Estimates, from a fitted model

For each compound: ML-estimated bandgap [eV]; ML-estimated coefficient of linear thermal expansion [10⁻⁶ K⁻¹]; ML-estimated highest Raman-active frequency [cm⁻¹]; ML-estimated low-frequency dielectric constant; ML-estimated bulk modulus K [GPa]
Zr$_{2}$O$_{0.08}$S$_{0.92}$N$_{2}$: 2.94 7.5 635 21.3 170
V0.92Te0.08Fe1.1Sb (F-43m): 0.28 11 310 41.6 116
Al$_{0.91}$B$_{0.09}$N (P6$_{3}$mc): 5.89 4.5 907 9.8 217
RbVCu$_{3}$S$_{4}$Se$_{3}$: 1.07 17 463 9.2 30.8
BaLi$_{2}$SiSe$_{4}$: 3.21 17 475 9.8 37.6
AgInS$_{0.94}$Se$_{1.06}$: 1.58 5.4 317 9.8 46.8
SrSe$_{0.3}$O$_{0.7}$: 3.86 14 330 12.0 70
Tb(GaSe$_{2}$)$_{3}$: 2.12 11 284 13.2 46.3
PdS2O6: 2.39 18 1202 5.1 18.2
Cs$_{0.1}$K$_{0.9}$Cl: 8.25 39 159 4.87 17.7
Te0.03PbSe0.97: 0.20 19 43.1 279 52
CsLu$_{2}$K$_{3}$Se$_{5}$: 2.57 21 206 9.5 27.4
RbSiPS5: 3.33 23 677 7.8 18.4
Cs$_{2}$NiI$_{4}$: 1.61 35 207 5.9 9.9
PbSe$_{0.3}$O$_{0.7}$: 1.09 20 373 45.7 29.2
KLu$_{2}$Ag$_{3}$Te$_{5}$: 1.25 17 166 15.1 38.1